Approximate values from a learned model (not first-principles results).

At the ML-r²SCAN with HSE06 band edges level, N-site P in BaSi7N10 in No. 7 (remark: further charges may be stable) shows a trap level Et − Ev (0/+) of 1.23 eV.
At the ML-r2SCAN level, a ZrOs contact on InAlAs2(001) shows an interfacial energy σ of 0.55 J/m2.
At the ML-r2SCAN level, Zr8Co in No. 139 shows an estimated band gap of 0.00 eV.
According to ML-r²SCAN+U, the CaSr2O3 (011) surface in No. 71 has a valence band maximum below the vacuum level of 3.64 eV.
At the ML-r2SCAN level, a solid solution of lanthanum in silver at a temperature of 650 K shows a segregation free energy at grain boundaries (ΔF_seg) of -0.92 eV.
According to ML-r²SCAN with HSE06 band edges, H at an interstitial site in BaSbO2Cl in No. 63 (at the defect's most favorable μ limit) (remark: further charges may be stable) has a defect formation energy at mid-gap of 1.44 eV.
According to ML-r2SCAN, Cu8ZnIn3 in R3m has an estimated band gap of 0.00 eV.
According to ML-r2SCAN, Gd and W on each other's sites in Gd2W3O12 in Pbcn (charge: 0) has a defect formation energy E_form of a closely spaced antisite pair of 5.82 eV.